A fitted model's guesses for possibly hypothetical materials (not first-principles results)

With ML-r²SCAN, we obtain for crystalline Hf3Nb on amorphous Al2O3 with 7 O/nm² between them (remark: a learned potential made the glass) an unrelaxed work of separation of 2.32 J/m².

With ML-r²SCAN, we obtain for HfMn on amorphous SiO2 (remark: a learned potential made the glass) an unrelaxed work of separation of 2.58 J/m².

With ML-r²SCAN, we obtain for the crystalline PbOs/a-HfSiO$_4$ interface, with 7 interfacial O atoms per nm² (remark: a learned potential made the glass) an unrelaxed work of separation of 1.23 J/m².

With ML-r²SCAN, we obtain for the Mo$_3$Cu/a-HfSiO$_4$ interface (remark: a learned potential made the glass) an unrelaxed work of separation of 1.30 J/m².

Calculations on crystalline Al3Mo on amorphous HfSiO4 with ML-r²SCAN (remark: a learned potential made the glass) yield an unrelaxed work of separation of 1.15 J/m².

Calculations on the AuIr/a-ZrO$_2$ interface with ML-r²SCAN (remark: a learned potential made the glass) yield an unrelaxed work of separation of 0.76 J/m².

Calculations on the GaW/a-SiO$_2$ interface with ML-r²SCAN (remark: a learned potential made the glass) yield an unrelaxed work of separation of 0.14 J/m².

With ML-r²SCAN, we obtain for the Sb$_3$Mo/a-HfO$_2$ interface, with 4.5 interfacial O atoms per nm² (remark: a learned potential made the glass) an unrelaxed work of separation of 1.81 J/m².

With ML-r²SCAN, we obtain for the crystalline LaRu/a-Al$_2$O$_3$ interface (remark: a learned potential made the glass) an unrelaxed work of separation of 2.89 J/m².

Calculations on the crystalline Hf$_3$NbC$_4$/a-HfO$_2$ interface with ML-r²SCAN (remark: a learned potential made the glass) yield an unrelaxed work of separation of 1.91 J/m².

With ML-r²SCAN, we obtain for the CrSr/a-SiO$_2$ interface (remark: a learned potential made the glass) an unrelaxed work of separation of 2.60 J/m².

With ML-r²SCAN, we obtain for the W$_3$Fe/a-HfO$_2$ interface (remark: a learned potential made the glass) an unrelaxed work of separation of 3.01 J/m².

Calculations on crystalline ZrC on amorphous Al2O3 with ML-r²SCAN (remark: a learned potential made the glass) yield an unrelaxed work of separation of 1.63 J/m².

Calculations on the CoZr/a-ZrO$_2$ interface with ML-r²SCAN (remark: a learned potential made the glass) yield an unrelaxed work of separation of 3.68 J/m².

Calculations on the crystalline TiWC$_2$/a-HfO$_2$ interface, with 4.5 interfacial O atoms per nm² with ML-r²SCAN (remark: a learned potential made the glass) yield an unrelaxed work of separation of 3.16 J/m².

With ML-r²SCAN, we obtain for the crystalline HfLu/a-HfO$_2$ interface, with 4.5 interfacial O atoms per nm² (remark: a learned potential made the glass) an unrelaxed work of separation of 4.08 J/m².

With ML-r²SCAN, we obtain for crystalline NbAlN2 on amorphous ZrO2 (remark: a learned potential made the glass) an unrelaxed work of separation of 3.12 J/m².

Calculations on crystalline Cr3Ir on amorphous Al2O3 with 2 O/nm² between them with ML-r²SCAN (remark: a learned potential made the glass) yield an unrelaxed work of separation of 2.27 J/m².

Calculations on the crystalline NbAlN$_2$/a-HfO$_2$ interface with ML-r²SCAN (remark: a learned potential made the glass) yield an unrelaxed work of separation of 2.95 J/m².

With ML-r²SCAN, we obtain for the Al$_3$Cd/a-HfO$_2$ interface, with 7 interfacial O atoms per nm² (remark: a learned potential made the glass) an unrelaxed work of separation of 3.64 J/m².

With ML-r²SCAN, we obtain for the largely disordered AgAl/a-ZrO$_2$ interface, with 7 interfacial O atoms per nm² (remark: a learned potential made the glass) an unrelaxed work of separation of 4.21 J/m².

Calculations on the crystalline Ir$_3$HfC$_4$/a-ZrO$_2$ interface, with 4.5 interfacial O atoms per nm² with ML-r²SCAN (remark: a learned potential made the glass) yield an unrelaxed work of separation of 3.51 J/m².

With ML-r²SCAN, we obtain for SiCa on amorphous HfO2 (remark: a learned potential made the glass) an unrelaxed work of separation of 2.46 J/m².

With ML-r²SCAN, we obtain for the crystalline Ti$_3$MoN$_4$/a-HfSiO$_4$ interface, with 7 interfacial O atoms per nm² (remark: a learned potential made the glass) an unrelaxed work of separation of 2.82 J/m².